A fitted model's guesses (not calculations).

* LaMnAsO in P4/nmm, at 300 K: ML-r2SCAN meta-GGA phonon thermal conductivity of the isotopically pure crystal 10.4 W/(m K)
* Al3AtGe3Li4O12 in P-43n, No. 218: ML-r2SCAN meta-GGA ΔEf -2.41 eV atom⁻¹
* monolayer MoTe2 on Rh(100): ML-r²SCAN+rVV10 with HSE06 band edges (remark: this method failed a lab check) electron barrier height 0.79 eV
* Co2VW(111) slab in Fm-3m, No. 225: ML-r2SCAN meta-GGA sulfur adsorption energy calculated with the r²SCAN functional -3.17 eV
* P4bm Ba2TiSi2O8(100) on I-42m Zr3GeO8(101): ML-r²SCAN+rVV10 with HSE06 band edges barrier height for holes going from Ba2TiSi2O8 to Zr3GeO8 -0.64 eV
* LaPSe4 in C2/m: ML-r²SCAN+rVV10 hole effective mass 1.33 m₀
* In0.375Al0.0625Ga0.5625As/In0.5Ga0.5As0.8125P0.0625Sb0.125 on a (001) InP substrate: ML-HSE06+SOC (remark: this method failed a lab check) barrier height for electrons going from In0.375Al0.0625Ga0.5625As to In0.5Ga0.5As0.8125P0.0625Sb0.125 -0.05 eV
* SiO2/HfO2 (amorphous, oxide dipole layer with B/V = 50/50): ML-r2SCAN meta-GGA (remark: a learned potential made the glass; this method failed a lab check; the HfO2 is largely crystalline) Vt shift -0.195 V
* Hg4MgS2Se4Zn in P-1, No. 2, Vac_Hg center: ML-HSE06 hybrid DFT (remark: further charges may be stable) (1-/0) acceptor level above the valence band 0.50 eV
* strontium stannate/bismuth scandate on a (001) Ca0.5Pb0.5HfO3 substrate: an ML model of a dielectric-dependent hybrid+SOC (remark: this method failed a lab check) barrier height for electrons going from SrSnO3 to BiScO3 0.64 eV
* 1L-TiS3 in contact with rhodium(111): ML-r²SCAN+rVV10 with HSE06 band edges (remark: this method failed a lab check) electron barrier height 0.21 eV
* Be8Ca3N9V(2-1-16) slab in R3, No. 146, from the bulk band edges: ML-HSE06 hybrid DFT ionization potential (IP) 4.55 eV